Surrogate-model predictions

Within estimated HSE06, one Be atom in an interstitial position in the first coordination shell of Sn substituting for Hf in monoclinic HfO2 is found to have a binding energy for all-neutral constituents of 1.25 eV.
Within estimated HSE06, the Zn_Al-Ni_i complex in α-Al2O3 is found to have a binding energy when E_F lies at mid-gap of 0.76 eV.
Within ML-predicted HSE06, the Ge_C-K_Si pair in 4H-SiC is found to have a binding energy (positive if they attract) (Ge_C(0) + K_Si(+1) → Ge_C–K_Si(+1)) of 1.11 eV.
Within estimated HSE06, the nearest-neighbour pair of the Na interstitial and a single Ge atom replacing Al in wurtzite AlN is found to have a Fermi-level-dependent binding energy at the valence band's top of -0.54 eV.
Within estimated HSE06, the F_O substitutional defect with the Fe-on-Zn substitution as its nearest neighbour in wurtzite ZnO is found to have an energy lowering upon pairing, F_O(+1) + Fe_Zn(0) → F_O–Fe_Zn(+1) of 0.08 eV.
A nearest-neighbor pair of substitutional La on the Sn sublattice and an In_Sn substitution in rutile SnO2 [P42/mnm] was studied in ML-predicted HSE06, where its binding energy associated with In_Sn(-1) + La_Sn(-1) → In_Sn–La_Sn(-2) equals -0.36 eV.
Within ML-HSE06, Ga on N's site next to Mn on Ga's site in wurtzite GaN [P63mc] is found to have an equilibrium binding energy at the valence band's top of 0.91 eV.
The Mn interstitial immediately neighbouring P on the Si sublattice in silicon was studied in ML-estimated HSE06, where its Fermi-level-dependent binding energy at the valence band's top equals -0.72 eV.
The first-neighbour pair formed by Fe on the Si sublattice and the Si_O substitutional defect in α-quartz SiO2 was studied in ML-estimated HSE06, where its fixed-charge binding energy for Fe_Si(-1) + Si_O(0) → Fe_Si–Si_O(-1) equals 1.34 eV.
Within ML-predicted HSE06, C at an In site paired with Si at an In site in bixbyite In2O3 [Ia-3] is found to have an energy gain upon C_In(+2) + Si_In(+1) → C_In–Si_In(+3) of 0.82 eV.
Within ML-predicted HSE06, the 1NN complex of a single W atom replacing Ga with the Se_O substitutional defect in β-Ga2O3 is found to have a binding energy (attraction positive) for Se_O(0) + W_Ga(+2) → Se_O–W_Ga(+2) of -0.05 eV.
Within ML-estimated HSE06, Fe at an interstitial site directly beside Nb on the Ti sublattice in rutile TiO2 is found to have a complex binding energy for total charge +2 of 0 eV.
Within estimated HSE06, a nearest-neighbor pair of an In_Si substitution and C substituting for O in orthorhombic Si2N2O is found to have a pair binding energy (C_O(-2) + In_Si(-1) → C_O–In_Si(-3)) of -1.39 eV.
Within ML-predicted HSE06, beryllium replacing a hafnium atom next to nitrogen substituting for oxygen in Hf0.5Zr0.5O2 in hafnia's polar orthorhombic form, with Hf and Zr in alternate (001) planes is found to have a binding energy (positive if they attract) (Be_Hf(-2) + N_O(+3) → Be_Hf–N_O(+1)) of 2.96 eV.
Within ML-estimated HSE06, Sc on W's site next to Ti on W's site in 2H-WS2 is found to have a binding energy with pair and constituents neutral of 0.2 eV.
A Li atom occupying a Mo site paired with Ti on the Mo site in 2H-MoS2 [P63/mmc] was studied in estimated HSE06, where its binding energy with the Fermi level at mid-gap equals 0.28 eV.
Within ML-HSE06, one Nb atom in place of a host B atom with one P atom in place of a host B atom as its nearest neighbour in bulk hexagonal BN is found to have a neutral-state association energy of 1.26 eV.
Within surrogate HSE06, a F atom at an interstitial site beside substitutional Lu on the Ca sublattice in CaF2 [Fm-3m] is found to have a pair binding energy at total charge -1 of 0.31 eV.
The first-neighbour pair formed by the Ta_Zn substitutional defect and the O vacancy in InGaZnO4 [P2/m] (an ordered alloy) was studied in estimated HSE06, where its neutral-state association energy equals 0.21 eV.
Within ML-estimated HSE06, a complex of Hf substituting for Cd and a V_Cd vacancy in zinc-blende CdTe [F-43m] is found to have a binding energy with the Fermi level at the valence band's top of 0.31 eV.
A nearest-neighbor pair of Cu substituting for Ga and C on the Ga site in zinc-blende GaAs was studied in ML-predicted HSE06, where its binding energy (positive if they attract) (between neutral defects) equals 1.65 eV.
Within ML-estimated HSE06, the Hf-on-La substitution in the first coordination shell of one Hf atom in place of a host La atom in A-type La2O3 is found to have a binding energy in the neutral charge state of 0.53 eV.
Within estimated HSE06, the 1NN complex of Cu at an interstitial site with P substituting for C in diamond is found to have a binding energy associated with P_C(+1) + Cu_i(+1) → P_C–Cu_i(+2) of -1.3 eV.
Si on Zr's site next to interstitial C in monoclinic ZrO2 [P21/c] was studied in ML-predicted HSE06, where its association energy for Si_Zr(0) + C_i(0) → Si_Zr–C_i(0) equals 1.95 eV.
Within ML-predicted HSE06, an extra, interstitial beryllium atom beside substitutional tellurium on the arsenic sublattice in In0.5Ga0.5As, with In and Ga in alternate (001) planes (the real alloy is mostly random) is found to have a pair binding energy for a Fermi level at the valence band's top of -0.77 eV.
The Si_Ge-Y_Ge pair in rutile GeO2 was studied in ML-HSE06, where its binding energy in the neutral charge state equals 0.32 eV.
A complex of scandium in place of one tungsten atom and an extra, interstitial chlorine atom in 2H-WSe2 [P63/mmc] was studied in ML-predicted HSE06, where its binding energy (positive if they attract) (between neutral defects) equals 2 eV.
Se on P's site next to Se on P's site in zinc-blende GaP was studied in estimated HSE06, where its charge-conserving binding energy for Se_P(+1) + Se_P(+1) → Se_P–Se_P(+2) equals -0.36 eV.
Within ML-predicted HSE06, an Al_Ge substitution next to Be on the Ge site in diamond-cubic Ge [Fd-3m] is found to have a binding energy in the neutral charge state of -0.23 eV.